Machine-learning estimates, not calculations

crystal	method	remark	ideal work of separation [J/m2]
Pnma Ir2Si(010) on Fd-3m ZrMo2(100)	ML-estimated r2SCAN+rVV10	-	4.74
Os(0001)/diamond-structured C(001) stack	ML-estimated r2SCAN+rVV10	this method failed its lab check	5.03
P-6m2 TaN(10-11) on Fm-3m Al(110)	ML-estimated r2SCAN+rVV10	-	3.78
cementite-type Cr3C(011) on a trigonal La2O2S(01-11) substrate	ML-estimated r2SCAN+rVV10	this method failed a lab check: work of separation	1.77
cubic Li2Te(111) on a rhombohedral MgAl2Se4(0001) substrate	ML-estimated r2SCAN+rVV10	-	0.22
Im-3m Li(110) on Pnma PtSi(100)	ML-estimated r2SCAN+rVV10	-	2.66
Fm-3m Au(111) on I4/mcm KN3(001)	ML-estimated r2SCAN+rVV10	this method failed a lab check: work of separation	0.37
orthorhombic IrSi(011) on an α-CdP2(100) substrate	ML-estimated r2SCAN+rVV10	this method failed a lab check: work of separation	1.55
C15 HfMo2(111) on a bcc W(110) substrate	ML-estimated r2SCAN+rVV10	-	6.13
Pt3Sn(111)/LaGaO3(100) stack	ML-estimated r2SCAN+rVV10	this method failed a lab check: a work of adhesion's change between two substrates	1.21
antiperovskite Ti3AlN(111) on an α-AlAsO4(0001) substrate	ML-estimated r2SCAN+rVV10	this method failed a lab check: work of separation	3.76
orthorhombic PdS2(001) on a SiO2(001) (I-42d) substrate	ML-estimated r2SCAN+rVV10	-	0.47
Pnma MoGe2(001) on F-43m LiZnN(110)	ML-estimated r2SCAN+rVV10	this method failed a lab check: work of separation	1.98
cubic TaIr3(100) on a cubic TlBr(110) substrate	ML-estimated r2SCAN+rVV10	this method failed a lab check: work of separation	1.27
C2 Ni5Ge3(110) on I4/mcm Fe2B(101)	ML-estimated r2SCAN+rVV10	-	3.72
P4/mbm Ta3B2(110) on I-4 Ni3P(100)	ML-estimated r2SCAN+rVV10	-	4.86